Values estimated by a neural network for possibly hypothetical materials.

Within ML-HSE06 + spin-orbit coupling, the Cd$_{0.0625}$Mg$_{0.9375}$Se$_{0.9375}$Te$_{0.0625}$/In$_{0.5}$Ga$_{0.5}$P interface grown on InP(110) (remark: this method failed a lab check) is found to have a conduction band offset E$_c$(second layer) − E$_c$(first layer) of -0.6 eV. trirutile-type Ta$_2$MgO$_6$ was studied in ML-HSE06 hybrid DFT, where its low-frequency dielectric constant equals 33. Within ML-r2SCAN meta-GGA, CsRb3YTaO7 (space group C2/c) is found to have an ion-clamped dielectric constant of 3.1. Within ML-r2SCAN meta-GGA, PdSrO$_3$ (space group Pbca) (remark: without LO-TO splitting) is found to have a highest Γ-point phonon frequency of 630 1/cm.